ML estimates for possibly hypothetical materials (not simulated directly):

When the AlVBO₄(102) surface (Pnma) (from the bulk band edges) is calculated with ML-r²SCAN, the ionisation energy is 4.0 eV. We ran ML-HSE on Cs2Pb(WO4)2 (R-3m) and found that its predicted E_gap is 5.4 eV. When Na₂V₂CuPdO₈ (P4̄) is calculated with ML-r²SCAN, the effective mass (holes) is 7 mₑ. We ran ML-r2SCAN+rVV10 on Ag(001) on Ta2B(101) (CuAl2 structure) (remark: this method failed a lab check) and found that its reversible work per unit area to separate the interface into two free surfaces is 2.9 J/m^2. When the Rh₆Al₃Fe₂Si(100) surface (P2₁) is calculated with ML-r²SCAN, the r2SCAN Ead(H₂O) is -0.6 eV. When RbMgGeF₅ (P2₁2₁2₁) is calculated with ML-r2SCAN+U, the effective mass of electrons is 2.0 mₑ. We ran ML-r²SCAN on the (001) surface of La3Pt8Zn3 (P-42m) and found that its vacuum work function is 3.7 eV. We ran ML-r²SCAN on the Ba₃AuO₄(001) surface (Pmma) and found that its γ_surf is 0.5 J/m^2. We ran ML-r²SCAN on the (011) surface of Ca7Hf4Si2O19 (P-1) and found that its ionisation energy is 5.4 eV. We ran an ML model of a dielectric-dependent hybrid with spin–orbit coupling on the KNbO₃/BiAlO₃ heterojunction (substrate: K₀.₅Ag₀.₅SbO₃(001)) (remark: this method failed a lab check) and found that its VBM of KNbO₃ relative to BiAlO₃ is -0.5 eV. When La₆AgAu (I4/mmm) is calculated with ML-r²SCAN, the bulk elastic modulus is 36 GPa. When Y₂CoIrGa (Imm2) is calculated with ML-r²SCAN, the predicted E_gap is 0.0 eV. When Mn₂SbTe₂ (2L) is calculated with ML-r2SCAN+rVV10 (remark: this method failed a lab check), the energy per unit area required to separate the layers is 0.44 J/m^2. We ran ML-r²SCAN on Ba₁₁La₁₁In₁₂Ge₈ (P3̄1m) and found that its bulk elastic modulus is 37 GPa. We ran ML-r2SCAN+rVV10 on Pmn21 Ag3PSe4(010) on P213 ZrOS(100) (remark: this method failed a lab check) and found that its work per unit area to separate the interface into two free surfaces is 0.9 J/m^2. When a (130)-oriented surface of BiCd₂O₂(SbO₄) (Cmc2₁) (from the bulk band edges) is calculated with ML-HSE, the ionisation energy is 6.7 eV.